Estimates for ideal, clean interfaces

At the surrogate r²SCAN+rVV10 level, Nb$_5$Si$_3$(100) on a WSi$_2$(001) substrate shows a work of separation W$_{sep}$ of 4.14 J/m². According to surrogate r²SCAN+rVV10, NbGa$_3$(101) on a VNi$_3$(001) substrate has a work of separation W$_{sep}$ of 4.03 J/m². According to surrogate r²SCAN+rVV10, Fm-3m Pb(100) on C2/c Cu6Sn5(100) has a work of separation W$_{sep}$ of 1.17 J/m². At the surrogate r²SCAN+rVV10 level, ScVO$_4$(100) on a Mg$_2$Si(110) substrate shows a work of separation W$_{sep}$ of 1.34 J/m². At the surrogate r²SCAN+rVV10 level, HfMo$_2$(110) on a Cu$_3$NbS$_4$(110) substrate (remark: this method failed a lab check: work of separation) shows a work of separation W$_{sep}$ of 3.03 J/m². At the surrogate r²SCAN+rVV10 level, Cu(100) on a Bi$_2$TeO$_6$(010) substrate (remark: this method failed a lab check: work of separation) shows a work of separation W$_{sep}$ of 1.6 J/m². At the surrogate r²SCAN+rVV10 level, tetragonal MoO$_2$(101) on a Ca$_2$SiO$_4$(010) substrate (remark: this method failed a lab check: work of separation) shows a work of separation W$_{sep}$ of 1.71 J/m². According to surrogate r²SCAN+rVV10, PtGe$_2$(010) on a Ti$_3$Al(0001) substrate has a work of separation W$_{sep}$ of 3.21 J/m². At the surrogate r²SCAN+rVV10 level, Fm-3m HoTe(100) on F-43m ZnS(100) (remark: this method failed a lab check: work of separation) shows a work of separation W$_{sep}$ of 0.93 J/m². According to surrogate r²SCAN+rVV10, NiTe$_2$(0001) on a WC(10$\bar{1}$0) substrate has a work of separation W$_{sep}$ of 1.03 J/m². According to surrogate r²SCAN+rVV10, Mn$_2$Au(001) on a Pt(111) substrate has a work of separation W$_{sep}$ of 4.44 J/m². According to surrogate r²SCAN+rVV10, Sr$_2$PdO$_3$(001) on an InSe(0001) (P$\bar{6}$m2) substrate has a work of separation W$_{sep}$ of 0.43 J/m². According to surrogate r²SCAN+rVV10, ScNi$_2$(100) on a SrTe(100) substrate (remark: this method failed a lab check: work of separation) has a work of separation W$_{sep}$ of 1.43 J/m². According to surrogate r²SCAN+rVV10, CaF$_2$(110) on a MgS(100) substrate has a work of separation W$_{sep}$ of 0.86 J/m². According to surrogate r²SCAN+rVV10, P21/m NbSe3(001) on Fm-3m Au(110) has a work of separation W$_{sep}$ of 1.11 J/m². According to surrogate r²SCAN+rVV10, As(0001) on a HfH$_2$(101) substrate has a work of separation W$_{sep}$ of 1.13 J/m². According to surrogate r²SCAN+rVV10, PtAl(110) on a rhombohedral GeTe(11$\bar{2}$0) substrate (remark: this method failed a lab check: work of separation) has a work of separation W$_{sep}$ of 1.67 J/m². According to surrogate r²SCAN+rVV10, RuAl(100) on a BaMoO$_3$(110) substrate has a work of separation W$_{sep}$ of 2.58 J/m². At the surrogate r²SCAN+rVV10 level, Co$_2$FeAl(100) on a tetragonal MoO$_2$(100) substrate shows a work of separation W$_{sep}$ of 1.96 J/m². According to surrogate r²SCAN+rVV10, CaO(100) on a cubic C(100) substrate has a work of separation W$_{sep}$ of 1.79 J/m². At the surrogate r²SCAN+rVV10 level, P63/mmc Tm(0001) on I4/mcm Zr2Ni(101) shows a work of separation W$_{sep}$ of 2.89 J/m². According to surrogate r²SCAN+rVV10, Fdd2 Y3Ge5(011) on P21/m HfSe3(101) (remark: this method failed a lab check: work of separation) has a work of separation W$_{sep}$ of 0.96 J/m². At the surrogate r²SCAN+rVV10 level, CsO(010) on a rhombohedral Ga$_2$O$_3$(0001) substrate shows a work of separation W$_{sep}$ of 1.18 J/m². According to surrogate r²SCAN+rVV10, Mo$_3$Si(100) on a tetragonal MoO$_2$(100) substrate has a work of separation W$_{sep}$ of 2.89 J/m². At the surrogate r²SCAN+rVV10 level, TmIn$_3$(110) on a CuSe$_2$(101) substrate shows a work of separation W$_{sep}$ of 1.77 J/m². According to surrogate r²SCAN+rVV10, ScPd$_3$(111) on a SrCN$_2$(01$\bar{1}$2) substrate (remark: this method failed a lab check: work of separation) has a work of separation W$_{sep}$ of 1.01 J/m². According to surrogate r²SCAN+rVV10, LuIr$_2$(111) on a SrAgP(10$\bar{1}$0) substrate (remark: this method failed a lab check: work of separation) has a work of separation W$_{sep}$ of 2.27 J/m². According to surrogate r²SCAN+rVV10, ScPdSb(110) on a Cu$_3$VS$_4$(110) substrate has a work of separation W$_{sep}$ of 1.39 J/m². According to surrogate r²SCAN+rVV10, RuGe(100) on a ZnAl$_2$S$_4$(110) substrate has a work of separation W$_{sep}$ of 0.97 J/m². At the surrogate r²SCAN+rVV10 level, BaTe$_3$(001) on a NaTmS$_2$(10$\bar{1}$4) substrate shows a work of separation W$_{sep}$ of 0.36 J/m². At the surrogate r²SCAN+rVV10 level, Cu$_3$TaSe$_4$(110) on a HgF$_2$(100) substrate shows a work of separation W$_{sep}$ of 0.95 J/m². At the surrogate r²SCAN+rVV10 level, CoSi(100) on a Na(110) substrate shows a work of separation W$_{sep}$ of 1.45 J/m².